Task: estimate the ML-r²SCAN result for LaNiGa₃ (space group Cmcm).
Answer: predicted energy band gap 0.00 eV

Q: What does ML-r2SCAN with HSE06's shift give for amorphous Sn55Te18Se27 (remark: a learned potential made the glass; this method failed a lab check)?
A: The predicted Tauc band gap is 0.41 eV.